Machine-learning estimates

[ML-DFT-r2SCAN] Y4Nb3VC8 (P-6m2): bulk modulus of elasticity = 188 GPa
[ML-HSE06 + spin-orbit coupling] InxGa1−xP (x = 0.9375)/InxGa1−xP (x = 0.5) heterojunction, (001) orientation, at the in-plane lattice constant of InP: predicted energy gap of In0.5Ga0.5P = 1.35 eV
[ML-DFT-HSE06] Nd2TeS2 (P-3m1), (0001) surface, from the bulk band edges (remark: 4f levels left out): electron affinity = 3.79 eV
[ML-r²SCAN+rVV10] Mg2Al3In3Si2P10 (C222_1): stiffness matrix element C13 = 53 GPa